{"formula": "Sr3As2O6", "sg": "#15", "case": "strontium vacancy (V_Sr), in the growth regime where the defect forms most readily", "xc": "ML-r²SCAN with HSE06 band edges", "remark": "further charges may be stable", "formation energy with Fermi level at valence band top (charge 0) [eV]": 3.3}
{"formula": "Ba3SrTiWO9", "sg": "#186", "xc": "ML-HSE", "estimated least direct gap with spin-orbit coupling [eV]": 4.5}
{"formula": "Cs3NbCdGeS6", "sg": "#15", "xc": "ML-r²SCAN", "net magnetic moment [μB per atom]": 0.00}
{"formula": "AuInN2", "sg": "#166", "xc": "ML-r²SCAN shifted to the HSE06 gap", "direct absorption at 589 nm [per μm]": 1}
{"formula": "Ge/In0.375Al0.625As0.125P0.875 on GaAs(001)", "xc": "ML-HSE06 with spin–orbit coupling", "estimated first layer's gap [eV]": 0.7}
{"formula": "Ba2PuO6", "sg": "#186", "xc": "ML-r²SCAN", "isochoric specific heat at 298 K [J/(g K)]": 0.31}
{"formula": "Ba3IrC4", "sg": "#12", "xc": "ML-r²SCAN", "resistivity times mean free path [×10⁻¹⁶ Ω m²]": 34}
{"formula": "Sc3AsN2", "sg": "#194", "xc": "ML-r²SCAN", "sunlight absorbed by an opaque piece [%]": 57}
{"formula": "IrAuGa2", "sg": "#123", "xc": "ML-r²SCAN", "universal anisotropy index": 2.6}
{"formula": "K5NaO2Se", "sg": "#123", "xc": "ML-r²SCAN with spin–orbit coupling", "conduction spin splitting [meV]": 0}
{"formula": "Cu2ZnSiSeO3", "sg": "#8", "xc": "ML-r²SCAN", "Debye temperature of the mean phonon frequency [K]": 606}
{"formula": "SnAl2GeTe5", "sg": "I-43m", "xc": "ML-r²SCAN+rVV10", "cohesive energy [eV/atom]": 3.4}